{"compound": "CsBrO₂F₂", "space_group": "Pca2₁", "method": "ML-r²SCAN", "highest shear-mode piezoelectric charge coefficient [pC/N]": 23.2}